ML-r²SCAN predicts that Sc₄Rh₃Cu [P4/mmm] has a predicted bandgap energy of 0.00 eV.
ML-r²SCAN gives dicalcium diborate [P1̄] (at 300 K) an isotope-pure lattice thermal conductivity (LTC) of 4.0 W/(m K).
ML-r2SCAN+rVV10 predicts that I4/mmm K2HgO2(110) on Pbcn CaB2O4(101) (remark: this method failed a lab check) has an interfacial work of separation of 0.70 J/m2.
ML-HSE06 gives CaHfRh₄Si₄ [P4/mmm] a predicted bandgap energy of 0.00 eV.
ML-r2SCAN+rVV10 with HSE06 band edges predicts that monolayer tin diselenide contacted by 1T-TaSe₂ (remark: this method failed a lab check) has an n-type Schottky barrier of 0.21 eV.
ML-r2SCAN with hybrid band edges predicts that amorphous Hf0.7Sr0.3O1.7 on GaN (remark: a learned potential made the glass; this method failed a lab check) has a conduction band offset (Hf₀.₇Sr₀.₃O₁.₇ relative to GaN) of 1.97 eV.
ML-r²SCAN gives Hf3TaC4 [C2/m] a shear modulus G of 218 GPa.
ML-r2SCAN with hybrid band edges gives the amorphous Be₀.₉La₀.₁O₀.₆₄N₀.₂₇–gallium nitride interface (remark: a learned potential made the glass; this method failed a lab check) a conduction band offset (Be₀.₉La₀.₁O₀.₆₄N₀.₂₇ relative to GaN) of 2.10 eV.
ML-HSE06 gives the (1 3 1) ordered Mg₀.₄Cd₀.₂Zn₀.₄S surface [Cmcm] (from the bulk band edges) a valence band maximum below the vacuum level of 6.70 eV.
ML-r2SCANh gives Li₂BiTi₂TaO₃F₁₂ [Cc] a static dielectric constant κ of 15.1.
ML-r²SCAN gives SrHg2 [P6/mmm] a free-carrier plasma frequency of 5.20 eV.
ML-r²SCAN predicts that Sb and Cu on each other's sites in CuSb2Se4 [Fd-3m] (charge: 0) has a defect formation energy E_form of a closely spaced antisite pair of 1.02 eV.